Estimates, from a fitted model

compound | ML-estimated high-frequency dielectric constant
Tl$_{0.95}$Se$_{0.05}$GaS$_{2}$ | 6.2
Pb$_{1.83}$Mg$_{0.2}$Nb$_{1.8}$O$_{6.39}$ | 5.7
N$_{3}$Si | 3.73
K5Te2F13 | 2.12
GePdO$_{3}$ | 4.32
BaIn$_{2}$Ge$_{2}$Te$_{8}$ | 9.3
Mn2Pd(ClO)2 (space group I4/mmm) | 4.76
Ca$_{8}$Sr(BSb$_{2}$)$_{6}$ | 10.2
Ba$_{2}$NiF$_{6}$ | 2.32
RhI$_{0.6}$Cl$_{2.4}$ | 5.6